Machine-learning estimates, not calculations

[ML-estimated HSE06] monoclinic HfO2 (P21/c), Sn atom occupying a Hf site paired with a N atom at an interstitial site: binding energy (positive if they attract) (Fermi level at the host's own trapped hole's level) = 0.5 eV